Estimates, from a fitted model

ML-estimated total thermal conductivity [W/(m K)]:
Ga2RbF7 | 2.79
C2/c Zn3Tl2Te4 | 0.80
K4(SO4)Te | 1.07
NbCu3Se0.53S3.47 | 2.83
Ca5Sn2P6 | 1.81
Ag0.08Te2InCu0.88P0.02 | 2.36
LiSm0.87Lu0.13F4 | 3.43
W2Sm6SO12 | 2.17
As5Ru12 | 4.76
Cu0.476Na0.204Ag0.3InTe2 | 1.05
Nd3Ga5Te12 | 0.85
Eu2Si2Se7 | 1.23
P4/nmm BiPtNa | 13.3
BeSiP2 | 65
InZnLi2F7 | 2.31
In2GeSe5 | 1.21